Machine-learning estimates, not calculations

Compound; Space group; System; Functional; Result
cubic diamond (C); -; Sb substituting for C beside Al at a C site; ML-estimated HSE06; binding energy for Al_C(+1) + Sb_C(+1) → Al_C–Sb_C(+2) 1.94 eV
molybdenite (MoS2); P63/mmc; 1NN complex of a single Sn atom replacing Mo with Ta at a site normally held by Mo; ML-predicted HSE06; pair binding energy at total charge -3 -0.89 eV